## WO$_3$ in #40, W-site Ta
ML-r2SCAN+rVV10 with HSE06 band edges results
remark: further charges may be stable
(0/-) thermodynamic transition level above the valence band edge: 0.94 eV

## Ni$_5$C$_3$O$_2$ in #1
ML-PBEsol + spin-orbit coupling results
bulk resistivity at room temperature: 66 μΩ cm

## In0.5Ga0.5As/Al0.6875Ga0.3125Sb on In0.1875Ga0.8125As(110)
ML-HSE06 + spin-orbit coupling results
remark: this method failed a lab check
VBO (In$_{0.5}$Ga$_{0.5}$As − Al$_{0.6875}$Ga$_{0.3125}$Sb): -0.67 eV

## Zn$_2$MnF$_8$ in #12
ML-r2SCAN+U results
estimated VBM–CBM gap: 2.56 eV

## Na$_9$Cs$_3$NiCo$_7$W$_6$O$_{32}$ in #8
ML-r2SCAN+U results
enthalpy of formation: -1.94 eV/atom

## LaY$_3$Sb$_3$Pt$_{20}$Se in #65
ML-r2SCAN meta-GGA results
ħω_p: 2.77 eV

## CsGaGe28P4 in F-43m, temperature: 300
ML-r2SCAN meta-GGA results
mean κ$_{lat}$ at 300 K with no phonon–isotope scattering (r2SCAN phonon BTE): 7.4 W/(m K)

## hexagonal B2Ru3Tb in P6/mmm
ML-r2SCAN meta-GGA results
compression modulus: 235 GPa